Estimates for ideal, clean interfaces

1. I4/mmm HfH2(101) on P21212 Pd7Se4(010): ML-estimated r2SCAN+rVV10 work of separation 2.48 J/m²
2. P4/mbm Mo3B2(100) on Pbcn W2C(111): ML-estimated r2SCAN+rVV10 work of separation 5.27 J/m²
3. CaAg(010) on top of IrF₃(101̄1): ML-estimated r2SCAN+rVV10 (remark: this method failed a lab check: work of separation) work of separation 3.86 J/m²
4. AuI(001) on top of KrF₂(112): ML-estimated r2SCAN+rVV10 work of separation 0.19 J/m²
5. Pnma Pt3Ge2(001) on I4/mmm Ba2PbO4(112): ML-estimated r2SCAN+rVV10 (remark: this method failed a lab check: work of separation) work of separation 1.29 J/m²
6. FeCo(110) on top of CuGaSe₂(110): ML-estimated r2SCAN+rVV10 (remark: this method failed a lab check: work of separation) work of separation 1.89 J/m²
7. cubic CdSe(110) on top of BaBiO₃(111): ML-estimated r2SCAN+rVV10 work of separation 0.77 J/m²
8. TaSi₂(0001) on top of TbMg(111): ML-estimated r2SCAN+rVV10 work of separation 2.69 J/m²